Q: What does ML-r2SCAN+rVV10 give for PbSnTe2 (R3m)?
A: The mean linear thermal expansion at 300 K is 13 ppm/K.

Task: estimate the ML-r2SCAN meta-GGA result for a crystalline YAlN2 gate on a-Al2O3 (remark: a learned potential made the glass).
Answer: unrelaxed work of separation 2.6 J/m²

Task: estimate the ML-BEEF-vdW, on RPBE's structures result for the (001) face of Pt5CoInMg3La7 (No. 8).
Answer: adsorption energy of CO by BEEF-vdW -1.4 eV

Task: estimate the ML-r2SCAN meta-GGA result for IrTi12Pt12Cu7 (Pm-3m).
Answer: shear modulus 64 GPa

Task: estimate the ML-r2SCAN+rVV10 with HSE06 band edges result for a praseodymium-on-silver substitution in In2Ag2Se3S (No. 5) (growth conditions giving the lowest defect formation energy) (remark: further charges may be stable).
Answer: formation energy with Fermi level in mid gap 1.9 eV

Q: What does ML-r2SCAN with HSE06 band edges give for the oxygen self-interstitial in barium titanium tungsten oxide (Ba2Ti4W2O15) (No. 12) (growth conditions giving the lowest defect formation energy) (remark: further charges may be stable)?
A: The formation energy with Fermi level in mid gap is 1.7 eV.

Q: What does ML-DD-RSH-CAM with spin-orbit coupling give for cesium magnesium zinc fluoride (Cs2Mg2Zn3F12) (No. 198)?
A: The estimated band gap is 10.8 eV.

Task: estimate the ML-HSE06 hybrid DFT result for Tm11Co2CuS19 (Cmmm) (remark: 4f levels left out).
Answer: estimated band gap 1.1 eV

Task: estimate the ML-r2SCAN meta-GGA result for the (21-30) face of cupric oxide (No. 186) (from the bulk band edges).
Answer: ionization potential 5.4 eV

Task: estimate the ML-r2SCAN meta-GGA result for N2H8Ge7O15 (No. 5) (temperature: 300 K).
Answer: isotopically pure lattice thermal conductivity 3.2 W/(m K)

Task: estimate the ML-r2SCAN+rVV10 result for the Ba(110)/CaSnO3(001) interface (remark: this method failed a lab check).
Answer: work of separation 2.3 J/m²

Q: What does ML-HSE06 hybrid DFT give for Na3SbO (P1)?
A: The estimated band gap is 1.4 eV.

Q: What does ML-G0W0 with spin-orbit coupling give for tantalum bismuth oxide (TaBiO4) (No. 33)?
A: The estimated band gap is 4.5 eV.

Task: estimate the ML-HSE06 hybrid DFT result for the (101) face of strontium indium oxide (Sr3In2O6) (No. 139) (from the bulk band edges).
Answer: ionization potential 5.0 eV

Q: What does ML-r2SCAN+rVV10 give for a PtSi(100) (Pnma)/CaCN2(11-20) (R-3m) junction (remark: this method failed a lab check)?
A: The work of separation is 1.2 J/m².

Q: What does ML-r2SCAN meta-GGA give for the (100) face of Li-Sr-Pd compound Li3SrPd2 (No. 12)?
A: The work function is 2.7 eV.